{"formula": "BeNaP", "sg": "F-43m, No. 216", "xc": "ML-r²SCAN", "G-modulus [GPa]": 43.7}
{"formula": "AuInS2", "sg": "P63/mmc", "xc": "ML-r²SCAN", "electron effective mass m* [m0]": 0.272}
{"formula": "tetragonal tin dioxide (100)/cubic gallium antimonide (110) heterointerface", "xc": "ML-r²SCAN+rVV10 with HSE06 band edges", "VBM of SnO2 relative to GaSb [eV]": -3.35}
{"formula": "MgFe2P2O8", "sg": "P1, No. 1", "case": "Fe–Mg antisite pair, charge: 0", "xc": "ML-r²SCAN+U", "E_f (close antisite pair) [eV]": -0.12}